These calculated values have been blurred a little, so none is exact

Within approximate HSE06, the P<sub>C</sub>–O<sub>i</sub> center in 4H-silicon carbide is found to have an E<sub>bind</sub> for (P<sub>C</sub>-O<sub>i</sub>)<sup>1-</sup> from P<sub>C</sub><sup>1+</sup> + O<sub>i</sub><sup>2-</sup> (> 0 is attractive) of 1.02 eV. The N<sub>Si</sub>–Pt<sub>Si</sub> center in silicon was studied in approximate HSE06 (remark: N_Si–Pt_Si(-1) has rearranged away from the named sites), where its E<sub>bind</sub> for Fermi level in the middle of the gap (> 0 is attractive) equals 1.46 eV. Lu on Hf's site next to Y on Hf's site in monoclinic HfO2 (space group P21/c) was studied in approximate HSE06, where its E<sub>bind</sub> for neutral pair from neutral constituents (> 0 is attractive) equals 1.11 eV.